Predictions of a model fitted to DFT for possibly hypothetical materials (not simulated directly).

Crystal	Theory	Remark	Electron barrier [eV]
single-layer WSe₂–amorphous TbO₀.₉₁N₀.₃₉ interface	ML-r²SCAN with hybrid band edges	a learned potential made the glass; this method failed a lab check; 4f levels left out	2.0